Machine-learning estimates, not calculations

crystal, functional, remark, result
orthorhombic Fe3Al2Si4(010)/rhombohedral BaTiO3(11-20) junction, surrogate r²SCAN+rVV10, this method failed a lab check: work of separation, work of interfacial separation 1.92 J/m^2
cubic RuAl(111)/cubic Na(100) junction, surrogate r²SCAN+rVV10, -, work of interfacial separation 1.7 J/m^2
orthorhombic HfTe5(010)/cubic PrH2(111) junction, surrogate r²SCAN+rVV10, -, work of interfacial separation 1.03 J/m^2
orthorhombic Cu3Sn(100)/monoclinic HfS3(001) junction, surrogate r²SCAN+rVV10, this method failed a lab check: work of separation, work of interfacial separation 0.46 J/m^2
Im-3m Ra(110) on Pna21 BeSiN2(010), surrogate r²SCAN+rVV10, this method failed a lab check: work of separation, work of interfacial separation 1.44 J/m^2
Nb(110)/TaN-terminated ε-Fe2N-structured Ta2N(11−21) interface, surrogate r²SCAN+rVV10, "this method has passed no lab check, and failed one on pairs that react", work of separation (WoS) 4.24 J/m^2
P63/mmc V2AlC(0001) on Fm-3m Rb2PbCl6(111), surrogate r²SCAN+rVV10, this method failed a lab check: work of separation, work of interfacial separation 2.81 J/m^2
Pnnm Zr2Se(010) on P-3m1 SrMg2N2(0001), surrogate r²SCAN+rVV10, this method failed a lab check: work of separation, work of interfacial separation 1.78 J/m^2
Fd-3m ZrW2(111) on R-3c Al2O3(01-12), surrogate r²SCAN+rVV10, this method failed a lab check: work of separation, work of interfacial separation 2.18 J/m^2
AgMg(110)/In2O3(0001) (corundum type) interface, surrogate r²SCAN+rVV10, this method failed a lab check: a work of adhesion's change between two substrates, work of separation (WoS) 2.42 J/m^2
Pm-3m HoHg(110) on Pm-3m YMg(100), surrogate r²SCAN+rVV10, -, work of interfacial separation 2.13 J/m^2
cubic ErMg(100)/cubic SrTl(110) junction, surrogate r²SCAN+rVV10, -, work of interfacial separation 1.62 J/m^2
orthorhombic CuSe2(001)/hexagonal BN(0001) junction, surrogate r²SCAN+rVV10, this method failed a lab check: work of separation, work of interfacial separation 0.27 J/m^2
R-3m PdCoO2(01-15) on Pa-3 PdAs2(111), surrogate r²SCAN+rVV10, -, work of interfacial separation 2.52 J/m^2
Sb(0001)/wolframite-structured MgWO4(−111) interface, surrogate r²SCAN+rVV10, this method failed a lab check: a work of adhesion's change between two substrates, work of separation (WoS) 0.29 J/m^2
tetragonal Pb2ZrTiO6(110) [perovskite (100)]/rhombohedral KTbS2(10-14) junction, surrogate r²SCAN+rVV10, -, work of interfacial separation 1.41 J/m^2
W(111) (Im-3m)/cubic DyH2(111) junction, surrogate r²SCAN+rVV10, -, work of interfacial separation 2.71 J/m^2
hexagonal Hf5Al3N(10-10)/cubic LaPt2(110) junction, surrogate r²SCAN+rVV10, -, work of interfacial separation 3.43 J/m^2
Ce(111)/B-terminated aluminium diboride-structured ScB2(11−21) interface, surrogate r²SCAN+rVV10, "this method has passed no lab check, and failed one on pairs that react", work of separation (WoS) 4.02 J/m^2
cubic Al(110)/hexagonal Sr(10-11) junction, surrogate r²SCAN+rVV10, -, work of interfacial separation 1.68 J/m^2
trigonal Er2O2Se(0001)/hexagonal Na3As(0001) junction, surrogate r²SCAN+rVV10, -, work of interfacial separation 0.44 J/m^2
Fm-3m HfO2(111) on R-3m B6P(10-11), surrogate r²SCAN+rVV10, -, work of interfacial separation 1.95 J/m^2
cubic DyH2(110)/trigonal Ta2N(10-10) junction, surrogate r²SCAN+rVV10, -, work of interfacial separation 2.51 J/m^2
cubic V3Ge(100)/orthorhombic SiS2(110) junction, surrogate r²SCAN+rVV10, this method failed a lab check: work of separation, work of interfacial separation 1.35 J/m^2
P42/mnm IrO2(100) on P-421m BaS3(100), surrogate r²SCAN+rVV10, this method failed a lab check: work of separation, work of interfacial separation 1.56 J/m^2
Pm-3m NbIr3(100) on P63/mmc Dy(10-10), surrogate r²SCAN+rVV10, -, work of interfacial separation 4.69 J/m^2
tetragonal ZnSnP2(100)/monoclinic Ga2Se3(010) junction, surrogate r²SCAN+rVV10, -, work of interfacial separation 0.73 J/m^2
R-3m PdCoO2(0001) on Pm-3m TbZn(111), surrogate r²SCAN+rVV10, -, work of interfacial separation 5.14 J/m^2
cubic HoHg(110)/orthorhombic GeSe(100) junction, surrogate r²SCAN+rVV10, this method failed a lab check: work of separation, work of interfacial separation 1.53 J/m^2
cubic V3Ge(100)/cubic LaSn3(100) junction, surrogate r²SCAN+rVV10, -, work of interfacial separation 3.08 J/m^2
hexagonal NiAs(10-10)/hexagonal AlB2(0001) junction, surrogate r²SCAN+rVV10, -, work of interfacial separation 1.82 J/m^2
Y(0001) on V2C(110) (ζ-Fe2N structure), surrogate r²SCAN+rVV10, "this method has passed no lab check, and failed one on pairs that react", work of separation (WoS) 3.2 J/m^2